Estimates for ideal, clean interfaces

{"compound": "SnS₂(0001) covered by Li₃Sb(100)", "method": "ML-predicted r2SCAN+rVV10", "work of separation [J/m²]": 0.9}
{"compound": "I4/m Hf5Te4(110) on Im-3m Mo(111)", "method": "ML-predicted r2SCAN+rVV10", "work of separation [J/m²]": 2.1}
{"compound": "InGaN₂(100) [wurtzite (11-20)] covered by FePt(101)", "method": "ML-predicted r2SCAN+rVV10", "remark": "this method failed a lab check: work of separation", "work of separation [J/m²]": 1.9}
{"compound": "P63/mmc Zr3Al3C5(0001) on P63/mmc AgCoO2(0001)", "method": "ML-predicted r2SCAN+rVV10", "remark": "this method failed a lab check: work of separation", "work of separation [J/m²]": 2.4}
{"compound": "CsN₃(100) covered by Cr₃C(001)", "method": "ML-predicted r2SCAN+rVV10", "remark": "this method failed a lab check: work of separation", "work of separation [J/m²]": 1.2}
{"compound": "Ce(111) in contact with N-terminated Ti₃AlN(001)", "method": "ML-predicted r2SCAN+rVV10", "remark": "this method has passed no lab check, and failed one on pairs that react", "work of separation [J/m²]": 2.5}
{"compound": "ThN(100) covered by NdCd(110)", "method": "ML-predicted r2SCAN+rVV10", "work of separation [J/m²]": 1.8}
{"compound": "Fd-3m Bi2Ru2O7(111) on P-3m1 Sb2Te(0001)", "method": "ML-predicted r2SCAN+rVV10", "work of separation [J/m²]": 0.7}
{"compound": "Pnma GdGaO3(100) on Fddd Sc2Se3(001)", "method": "ML-predicted r2SCAN+rVV10", "work of separation [J/m²]": 1.4}
{"compound": "C2/m Ta2Te3(20-1) on Pm-3n Cr3Si(100)", "method": "ML-predicted r2SCAN+rVV10", "work of separation [J/m²]": 1.4}
{"compound": "Bi₁₂GeO₂₀(100) covered by FeNi(001)", "method": "ML-predicted r2SCAN+rVV10", "remark": "this method failed a lab check: work of separation", "work of separation [J/m²]": 1.8}
{"compound": "Pb(111) in contact with Al-terminated Ta₂AlC(0001)", "method": "ML-predicted r2SCAN+rVV10", "remark": "this method has passed no lab check, and failed one on pairs that react", "work of separation [J/m²]": 1.6}
{"compound": "Pmmn RuB2(001) on R-3m LiCoO2(10-14)", "method": "ML-predicted r2SCAN+rVV10", "remark": "this method failed a lab check: work of separation", "work of separation [J/m²]": 2.4}
{"compound": "hexagonal MoTe₂(0001) covered by BaAg₅(112̄1)", "method": "ML-predicted r2SCAN+rVV10", "remark": "this method failed a lab check: work of separation", "work of separation [J/m²]": 0.7}
{"compound": "Fm-3m LiBr(100) on Pnma CaZrO3(100)", "method": "ML-predicted r2SCAN+rVV10", "work of separation [J/m²]": 0.6}
{"compound": "Au(111) in contact with YSi(010)", "method": "ML-predicted r2SCAN+rVV10", "remark": "this method has passed no lab check, and failed one on pairs that react", "work of separation [J/m²]": 2.5}
{"compound": "Fm-3m TaN(100) on P-3m1 BaMg2As2(0001)", "method": "ML-predicted r2SCAN+rVV10", "remark": "this method failed a lab check: work of separation", "work of separation [J/m²]": 0.9}
{"compound": "Ti₆Ge₅(011) covered by Mo(111)", "method": "ML-predicted r2SCAN+rVV10", "work of separation [J/m²]": 4.1}
{"compound": "I41/amd HfSiO4(101) on P42/mnm GeO2(100)", "method": "ML-predicted r2SCAN+rVV10", "work of separation [J/m²]": 0.6}
{"compound": "monoclinic BiVO₄(010) covered by YRh₂(110)", "method": "ML-predicted r2SCAN+rVV10", "remark": "this method failed a lab check: work of separation", "work of separation [J/m²]": 2.4}
{"compound": "LiO(0001) covered by CaWO₄(101)", "method": "ML-predicted r2SCAN+rVV10", "work of separation [J/m²]": 1.2}
{"compound": "Bi₂OS₂(001) covered by MoN(101̄0)", "method": "ML-predicted r2SCAN+rVV10", "remark": "this method failed a lab check: work of separation", "work of separation [J/m²]": 1.5}
{"compound": "NbP(103) covered by cubic TaN(100)", "method": "ML-predicted r2SCAN+rVV10", "work of separation [J/m²]": 2.6}
{"compound": "Ni(001) in contact with Ni₂B(101)", "method": "ML-predicted r2SCAN+rVV10", "remark": "this method has passed no lab check, and failed one on pairs that react", "work of separation [J/m²]": 4.7}